Estimates for ideal, clean interfaces

CeO2(111) on a ZnWO4(110) substrate; ML-r2SCAN+rVV10; work of separation: 1.21 J/m²
Ag(100) on a KErS2(0001) substrate; ML-r2SCAN+rVV10 (remark: this method failed a lab check: work of separation); work of separation: 0.31 J/m²
Pm-3m ZrRh3(100) on P21/m HfS3(001); ML-r2SCAN+rVV10 (remark: this method failed a lab check: work of separation); work of separation: 2.13 J/m²
YbHg(111) on a Ni3N(0001) substrate; ML-r2SCAN+rVV10; work of separation: 2.88 J/m²
Ti3O(10-11) on a LiCl(100) substrate; ML-r2SCAN+rVV10 (remark: this method failed a lab check: work of separation); work of separation: 0.7 J/m²
Al(111) in contact with BaO-ended BaTiO3(001); ML-r2SCAN+rVV10 (remark: this method failed a lab check: a work of adhesion's change between two substrates); work of separation: 0.57 J/m²
TaP(001) on a SrWO4(001) substrate; ML-r2SCAN+rVV10 (remark: this method failed a lab check: work of separation); work of separation: 1.79 J/m²
Pmn21 WTe2(001) on R-3m KDyS2(10-14); ML-r2SCAN+rVV10 (remark: this method failed a lab check: work of separation); work of separation: 0.28 J/m²
NbRuSb(110) on a MgS(100) substrate; ML-r2SCAN+rVV10; work of separation: 1.05 J/m²
NbTe2(20-1) on a WS2(0001) substrate; ML-r2SCAN+rVV10 (remark: this method failed a lab check: work of separation); work of separation: 0.27 J/m²
Pm-3m CoAl(111) on F-43m GaAs(111)B; ML-r2SCAN+rVV10 (remark: this method failed a lab check: work of separation); work of separation: 3.46 J/m²
RuAl(110) in contact with YB6(111); ML-r2SCAN+rVV10 (remark: this method has passed no lab check, and failed one on pairs that react); work of separation: 2.89 J/m²